{"compound": "CsLi2NbS4", "space_group": "Ama2", "method": "ML-r²SCAN+rVV10", "hole effective mass [m_0]": 1.86}
{"compound": "Ti5GaSn3", "space_group": "P63/mcm", "method": "ML-DFT-r2SCAN", "electrical resistivity at 300 K [uOhm cm]": 70}